A machine-learned model estimated all of the following values to approximate the stated functional; they are not calculations or measurements. Some random noise has been added.

If ML-estimated r2SCAN is used for Ru (0001)/BiOCl (001) with 1.1e15 atoms/cm² of sulfur between film and substrate (remark: not checked against measurements), the resulting separation energy per unit area (after relaxation, impurity kept on the side that minimizes the energy) is 0.02 J m-2.
Applied to Os (0001) bonded to CaF$_2$ (111) with 0.69 ML of silicon in between (remark: this method failed a lab check: a work of adhesion's change between two substrates), ML-estimated r²SCAN+rVV10 gives the separation energy per unit area (after relaxation, impurity kept on the side that minimizes the energy) as 0.41 J m-2.
With the ML-estimated r2SCAN functional, the interfacial work of separation (both surfaces relaxed, impurity retained by the one that binds it more strongly) for a film of K (110) on TiAl-ended Ti$_3$AlC (001) with 8.7 carbon atoms per square nanometre at the interface (remark: not checked against measurements) works out to 0.29 J m-2.
The value we adopt for the ML-estimated r2SCAN work of adhesion (energy per area to part the interface into relaxed surfaces, leaving the impurity where the energy is lower) of the interface between Tl (0001) and Mo$_2$C (110) containing a sheet density of 1.3e15 boron atoms per cm² (remark: not checked against measurements) is about 0.4 J m-2.
At the ML-estimated r2SCAN level, the work of adhesion (energy per area to part the interface into relaxed surfaces, leaving the impurity where the energy is lower) for an overlayer of Ni (111) on RuO$_2$ (100) with 0.45 ML of fluorine at the buried interface (remark: not checked against measurements) is 1.1 J m-2.
The ML-estimated r²SCAN+rVV10 value of the work of separation after relaxation for Rh (001) in contact with corundum-type Ga$_2$O$_3$ (11$\bar{2}$0) across an interface containing 2.6 atoms of carbon per square nanometre (remark: this method failed a lab check: a work of adhesion's change between two substrates) is about 1.53 J m-2.
The ML-estimated r2SCAN data give the relaxed work of separation (cost per unit area of detaching the film, with the impurity on the more favourable face) for Pd (111) bonded to polar orthorhombic hafnia-type HfO$_2$ (110) with hydrogen impurities at 2.7e14 cm⁻² in between (remark: not checked against measurements) as about 1.10 J m-2.
The ML-estimated r²SCAN+rVV10 data give the interfacial work of separation (both surfaces relaxed, impurity retained by the one that binds it more strongly) for Tl (0001)/Ti-ended Ti$_2$AlN (0001) with 6.0 nitrogen atoms per square nanometre between film and substrate (remark: this method has passed no lab check, and failed one on pairs that react) as 1.09 J m-2.
